Machine-learning estimates, not calculations

According to estimated r2SCAN+rVV10, NbGa3(001) on top of NiGe(001) has a work of separation of 2.49 J/m².

At the estimated r2SCAN+rVV10 level, TiO2(101) (I4_1/amd) on top of MgNb2O6(100) shows a work of separation of 0.98 J/m².

According to estimated r2SCAN+rVV10, I4/m Nb5Te4(100) on F-43m ScNiSb(110) (remark: this method failed a lab check: work of separation) has a work of separation of 1.27 J/m².

At the estimated r2SCAN+rVV10 level, SrSn(010) on top of YSi(111) shows a work of separation of 1.08 J/m².

According to estimated r2SCAN+rVV10, cubic CuI(100) on top of Li3TaO4(001) has a work of separation of 0.52 J/m².

According to estimated r2SCAN+rVV10, BeTe(110) on top of Pb2ZrTiO6(100) [perovskite (110)] has a work of separation of 1.61 J/m².

According to estimated r2SCAN+rVV10, KMgH3(110) on top of K2Te(110) has a work of separation of 0.5 J/m².

At the estimated r2SCAN+rVV10 level, P-31m Ta2N(0001) on Fm-3m LaTe(100) shows a work of separation of 2.2 J/m².

According to estimated r2SCAN+rVV10, the SnO2(100)/Na(110) interface (remark: this method failed a lab check: a work of adhesion's change between two substrates) has a work of separation of 1.56 J/m².

At the estimated r2SCAN+rVV10 level, PdTe(0001) on top of RbHoS2(0001) (remark: this method failed a lab check: work of separation) shows a work of separation of 0.43 J/m².

According to estimated r2SCAN+rVV10, LaCuO3(11-20) on top of trigonal Si3N4(10-10) (remark: this method failed a lab check: work of separation) has a work of separation of 3.97 J/m².

According to estimated r2SCAN+rVV10, C2/m TaSb2(10-1) on P3121 GeO2(01-11) (remark: this method failed a lab check: work of separation) has a work of separation of 1.65 J/m².